Within ML-r2SCAN, a pair of Ca_Ti and Ti_Ca antisite defects in calcium titanate (CaTiO3) (space group P3, trigonal) (charge: 0) is found to have a formation energy of a pair of neighbouring anti-site defects of 2.2 eV.
A pair of Mo_Ca and Ca_Mo antisite defects in Mo8ZnCa7O32 (space group P1, triclinic) (charge: 0) was studied in ML-r2SCAN, where its formation energy of a pair of neighbouring anti-site defects equals 5.0 eV.
Within ML-r2SCAN, a pair of In_Pd and Pd_In antisite defects in CuInPd5 (space group P4/mmm, tetragonal) (charge: 0) is found to have a formation energy of a pair of neighbouring anti-site defects of 0.7 eV.
Within ML-r2SCAN, a single B ↔ Cu site swap in CeCuB2Pd (space group P63/mmc) (charge: 0) is found to have a formation energy of a pair of neighbouring anti-site defects of 1.8 eV.
A pair of Ag_Sr and Sr_Ag antisite defects in Ag2Al15Ca6Sr (space group I-42m, tetragonal) (charge: 0) was studied in ML-r2SCAN, where its formation energy of a pair of neighbouring anti-site defects equals 1.9 eV.
Within ML-r2SCAN, a pair of Sb_Al and Al_Sb antisite defects in AlMg14Sb (space group P3m1, trigonal) (charge: 0) is found to have a formation energy of a pair of neighbouring anti-site defects of 0.0 eV.
Within ML-r2SCAN, a pair of C_Te and Te_C antisite defects in CuTa2Te2C9 (space group Pmmm, orthorhombic) (charge: 0) is found to have a formation energy of a pair of neighbouring anti-site defects of 4.1 eV.
Sb and Na on each other's sites in Na5Sb (space group Pmmn) (charge: 0) was studied in ML-r2SCAN, where its formation energy of a pair of neighbouring anti-site defects equals 1.4 eV.
Ca and Te on each other's sites in CaTe (space group F-43m) (charge: 0) was studied in ML-r2SCAN+rVV10, where its formation energy of a pair of neighbouring anti-site defects equals 6.1 eV.
A pair of Ba_Li and Li_Ba antisite defects in ordered LiBa0.5Ca0.5P (space group P-3m1, trigonal) (charge: 0) was studied in ML-r2SCAN, where its formation energy of a pair of neighbouring anti-site defects equals 2.8 eV.
Within ML-r2SCAN, a pair of Nb_O and O_Nb antisite defects in Nb12Cs5O32 (space group Cm, monoclinic) (charge: 0) is found to have a formation energy of a pair of neighbouring anti-site defects of 6.9 eV.
Within ML-r2SCAN, a pair of Ti_B and B_Ti antisite defects in SnNbTiB (space group P-6m2, hexagonal) (charge: 0) is found to have a formation energy of a pair of neighbouring anti-site defects of 5.1 eV.
Within ML-r2SCAN, a pair of Zn_Cu and Cu_Zn antisite defects in Au6Cu9Zn55 (space group P-42m, tetragonal) (charge: 0) is found to have a formation energy of a pair of neighbouring anti-site defects of -0.1 eV.
A pair of Cs_Sn and Sn_Cs antisite defects in Sn4MgCs4Cl14 (space group P4mm, tetragonal) (charge: 0) was studied in ML-r2SCAN+rVV10, where its formation energy of a pair of neighbouring anti-site defects equals 0.4 eV.
A pair of Pd_Sc and Sc_Pd antisite defects in Pd2ScNa (space group Fm-3m, cubic) (charge: 0) was studied in ML-r2SCAN, where its formation energy of a pair of neighbouring anti-site defects equals 1.8 eV.
In and Mg on each other's sites in MgPt2In (space group Fm-3m) (charge: 0) was studied in ML-r2SCAN, where its formation energy of a pair of neighbouring anti-site defects equals 0.4 eV.
Within ML-r2SCAN+rVV10, a pair of P_Se and Se_P antisite defects in Ru2P2Se (space group P63/mmc, hexagonal) (charge: 0) is found to have a formation energy of a pair of neighbouring anti-site defects of 0.4 eV.
A pair of Ba_Ti and Ti_Ba antisite defects in VTi2Ba3O8 (space group P-3m1, trigonal) (charge: 0) was studied in ML-r2SCAN, where its formation energy of a pair of neighbouring anti-site defects equals 5.1 eV.
A pair of Cu_Hg and Hg_Cu antisite defects in HgCu2GeS4 (space group I-42m, tetragonal) (charge: 0) was studied in ML-r2SCAN, where its formation energy of a pair of neighbouring anti-site defects equals 0.3 eV.
Within ML-r2SCAN, a pair of Mn_Rh and Rh_Mn antisite defects in RhMnB (space group P-62m, hexagonal) (charge: 0) is found to have a formation energy of a pair of neighbouring anti-site defects of 0.6 eV.
Within ML-r2SCAN, Cu and Ca on each other's sites in CaCuZn6 (space group P4/mmm) (charge: 0) is found to have a formation energy of a pair of neighbouring anti-site defects of 1.9 eV.
Within ML-r2SCAN+rVV10, a pair of Mg_Se and Se_Mg antisite defects in magnesium selenide (MgSe) (space group I-43d, cubic) (charge: 0) is found to have a formation energy of a pair of neighbouring anti-site defects of 8.0 eV.
Within ML-r2SCAN, a pair of Ag_In and In_Ag antisite defects in Ag3In8 (space group P-1, triclinic) (charge: 0) is found to have a formation energy of a pair of neighbouring anti-site defects of 0.1 eV.
Within ML-r2SCAN, a pair of As_Al and Al_As antisite defects in AlZnRbAs2 (space group Cmme, orthorhombic) (charge: 0) is found to have a formation energy of a pair of neighbouring anti-site defects of 2.9 eV.
A pair of Al_Mg and Mg_Al antisite defects in Al7Nb2Mg7N7O12 (space group Pmc21, orthorhombic) (charge: 0) was studied in ML-r2SCAN, where its formation energy of a pair of neighbouring anti-site defects equals 0.4 eV.
Within ML-r2SCAN, a pair of Ce_Ti and Ti_Ce antisite defects in Ti3CeO8 (space group P-1, triclinic) (charge: 0) is found to have a formation energy of a pair of neighbouring anti-site defects of 0.8 eV.
Within ML-r2SCAN, a pair of Cs_H and H_Cs antisite defects in AuCs6H3F2 (space group P21, monoclinic) (charge: 0) is found to have a formation energy of a pair of neighbouring anti-site defects of 1.7 eV.
Within ML-r2SCAN, a pair of Tc_Ni and Ni_Tc antisite defects in NiTcGe (space group P-62m, hexagonal) (charge: 0) is found to have a formation energy of a pair of neighbouring anti-site defects of 0.6 eV.
A pair of Sb_Sn and Sn_Sb antisite defects in Sn4SbSe7 (space group Cm, monoclinic) (charge: 0) was studied in ML-r2SCAN, where its formation energy of a pair of neighbouring anti-site defects equals -0.1 eV.
A pair of Sn_Ca and Ca_Sn antisite defects in Bi4SnCa4 (space group Cmce, orthorhombic) (charge: 0) was studied in ML-r2SCAN, where its formation energy of a pair of neighbouring anti-site defects equals 1.9 eV.
Within ML-r2SCAN, a pair of Mo_Pt and Pt_Mo antisite defects in MoPtGe (space group Pnma, orthorhombic) (charge: 0) is found to have a formation energy of a pair of neighbouring anti-site defects of 1.4 eV.
Within ML-r2SCAN, Ta and La on each other's sites in LaTa7O19 (space group P2) (charge: 0) is found to have a formation energy of a pair of neighbouring anti-site defects of 3.7 eV.